Cu2As2O7 (C2/c) was studied in ML-r²SCAN, where its average linear thermal expansion coefficient at room temperature equals 6.1 ppm/°C.

Within ML-r²SCAN, trigonal Y2Al4O9 (P-3c1, #165) is found to have a bulk modulus B_0 of 200 GPa.

rhombohedral La3DyZr4O14 (R-3m, #166) was studied in ML-r²SCAN, where its formation energy per atom equals -3.82 eV per atom.

Within ML-r2SCAN+rVV10, Fm-3m ThN(111) on P-3m1 Pd3P2S8(0001) (remark: this method failed a lab check) is found to have a work of separation (WoS) of 2.83 J/m².